# A fitted model's guesses for materials that may not exist

[ML-r²SCAN+U] Ca5MnO6 (calcium manganese oxide) (#12), (101)-oriented surface, from the bulk band edges: E_vac − E_VBM = 3.53 eV
[ML-DFT-r2SCAN] Cr2O5 (C2/c), (111) surface, from the bulk band edges: E_vac − E_VBM = 7.08 eV
[ML-DFT-HSE06] PrPS (#62), (110)-oriented surface, from the bulk band edges (remark: 4f levels left out): E_vac − E_VBM = 4.58 eV
[ML-r²SCAN+rVV10] TcK2COBr5 (#62), (011)-oriented surface, from the bulk band edges: E_vac − E_VBM = 6.01 eV